Machine-learning estimates, not calculations

P4/mmm iron platinum (001) deposited on P6/mmm LaGa2(0001) was studied in ML-r2SCAN+rVV10, where its ideal work of separation (W_sep) equals 3.7 J/m2.
Within ML-r2SCAN+rVV10, Cmcm zirconium monosilicide (010) deposited on I4/mmm Ba4Sb2O(001) (remark: this method failed a lab check: work of separation) is found to have an ideal work of separation (W_sep) of 0.98 J/m2.
P63/mmc manganese bismuth (10-10) deposited on P6/mmm vanadium diboride (10-11) was studied in ML-r2SCAN+rVV10, where its ideal work of separation (W_sep) equals 1.64 J/m2.
Within ML-r2SCAN+rVV10, Pnma Ru2Si(010) on Pn-3m SiC2N4(110) (remark: this method failed a lab check: work of separation) is found to have an ideal work of separation (W_sep) of 0.85 J/m2.
Pnma diniobium carbide (100) deposited on Pnma SrCaGe(101) was studied in ML-r2SCAN+rVV10 (remark: this method failed a lab check: work of separation), where its ideal work of separation (W_sep) equals 2.14 J/m2.
Within ML-r2SCAN+rVV10, I4/mmm Pt2Si(112) on P-3m1 La2O2Se(0001) (remark: this method failed a lab check: work of separation) is found to have an ideal work of separation (W_sep) of 1.09 J/m2.
Within ML-r2SCAN+rVV10, Fd-3m cobalt aluminate (100) deposited on F-43m cadmium sulfide (100) is found to have an ideal work of separation (W_sep) of 2.07 J/m2.
R-3c gallium fluoride (10-14) deposited on Pm-3m thallium bromide (110) was studied in ML-r2SCAN+rVV10, where its ideal work of separation (W_sep) equals 0.41 J/m2.